Machine-learning estimates for real and hypothetical materials

[ML-r2SCAN] TaLa3O7 (space group P-1, no. 2): optical permittivity ε_opt = 4.44